Rough figures, taken from calculations and perturbed at random

Calculations on Cu(i)-C(O) in monoclinic hafnium dioxide (P21/c) with approximate HSE06 hybrid DFT (remark: the host may rearrange around C_O–Cu_i(-3); a level of C_O–Cu_i may be missing) yield a transition level above valence band (-1/-3) of 5.84 eV.